formula, symmetry, case, functional, formation enthalpy [eV]
Ga2AsS, "P-3m1, trigonal", "neutral S vacancy defect, S-rich", ML-DFT-HSE06, 3.4
PtAl intermetallic, "P4/mmm, tetragonal", "neutral Pt vacancy defect, Pt-rich", ML-DFT-r2SCAN, 1.5
Gd2Zr2O7, Fd-3m, "neutral Gd vacancy, Gd-rich", ML-DFT-r2SCAN, 12.8
Ba2Ti11O24 (barium titanium oxide), "P1, triclinic", "neutral O vacancy defect, O-rich", ML-DFT-r2SCAN, 4.7
La2C (lanthanum carbide), "P-3m1, trigonal", "neutral C vacancy defect, C-rich", ML-DFT-r2SCAN, 0.7
Cu3Ta7O20 (copper tantalum oxide), "Cmm2, orthorhombic", "neutral O vacancy defect, O-rich", ML-DFT-r2SCAN, 3.0
CoSc7F12 (cobalt scandium fluoride), "R-3, rhombohedral", "neutral Sc vacancy defect, Sc-rich", ML-r2SCAN+rVV10, 2.2
Ta5GeN5, "C2/m, monoclinic", "neutral N vacancy defect, N-rich", ML-DFT-r2SCAN, 1.9
K10O3Br4, "I4/mmm, tetragonal", "neutral O vacancy defect, O-rich", ML-DFT-r2SCAN, 3.7
cadmium germanium arsenide (CdGeAs2), "I-42d, tetragonal", "neutral As vacancy defect, As-rich", ML-r2SCAN+rVV10, 2.0
KPt4Ge2 (potassium platinum germanide), "P42/mnm, tetragonal", "neutral Ge vacancy defect, Ge-rich", ML-DFT-r2SCAN, 2.0
SrEr2Si3O10, P21/m, "neutral Si vacancy, Si-rich", ML-DFT-r2SCAN, 13.1
YNiGe3 (yttrium nickel germanide), "Cmmm, orthorhombic", "neutral Y vacancy defect, Y-rich", ML-DFT-r2SCAN, 4.1
SrAu2Sn2, I4/mmm, "neutral Sn vacancy, Sn-rich", ML-DFT-r2SCAN, 0.8
Ti4Ge3Si, "P21/m, monoclinic", "neutral Ti vacancy defect, Ti-rich", ML-DFT-r2SCAN, 2.4
LaZr2C3 (lanthanum zirconium carbide), "C2/m, monoclinic", "neutral C vacancy defect, C-rich", ML-DFT-r2SCAN, -0.3